Machine-learning estimates, not calculations

Fddd TiGe2(010) on Fm-3m PbSe(111) was studied in surrogate r²SCAN+rVV10 (remark: this method failed a lab check: work of separation), where its ideal work of separation (W_sep) equals 0.7 J/m2.
TaN(11-20) [P-6m2]/rhombohedral MgAl₂Se₄(0001) was studied in surrogate r²SCAN+rVV10 (remark: this method failed a lab check: work of separation), where its ideal work of separation (W_sep) equals 0.7 J/m2.
Within surrogate r²SCAN+rVV10, P3112 V6C5(0001) on Pm-3m ScPt3(111) is found to have an ideal work of separation (W_sep) of 4.6 J/m2.
Within surrogate r²SCAN+rVV10, I-4 ZnGa2Se4(001) on P4/nmm WO3(001) is found to have an ideal work of separation (W_sep) of 0.7 J/m2.
Within surrogate r²SCAN+rVV10, face-centered cubic Rh(111)/cubic KMgF₃(100) (remark: this method failed a lab check: work of separation) is found to have an ideal work of separation (W_sep) of 0.7 J/m2.
Fm-3m LiF(100) on P-4m2 Si3Ge(110) [diamond structure (100)] was studied in surrogate r²SCAN+rVV10, where its ideal work of separation (W_sep) equals 0.3 J/m2.
Within surrogate r²SCAN+rVV10, hexagonal Re(0001)/tetragonal TiAlN₂(110) [rock salt (100)] is found to have an ideal work of separation (W_sep) of 2.7 J/m2.
Within surrogate r²SCAN+rVV10, hexagonal Ho(0001)/cubic KCl(100) (remark: this method failed a lab check: work of separation) is found to have an ideal work of separation (W_sep) of 0.4 J/m2.
Within surrogate r²SCAN+rVV10, rhombohedral IrF₃(10-11)/cubic SrTe(100) is found to have an ideal work of separation (W_sep) of 1.5 J/m2.
Within surrogate r²SCAN+rVV10, body-centered cubic Nb(110)/orthorhombic Ca₃SiO(001) (remark: this method failed a lab check: work of separation) is found to have an ideal work of separation (W_sep) of 1.1 J/m2.
Within surrogate r²SCAN+rVV10, trigonal PtSe₂(0001)/tetragonal NbAs(001) is found to have an ideal work of separation (W_sep) of 2.3 J/m2.
Within surrogate r²SCAN+rVV10, t-HfO₂(001)/cubic GaSb(110) is found to have an ideal work of separation (W_sep) of 0.5 J/m2.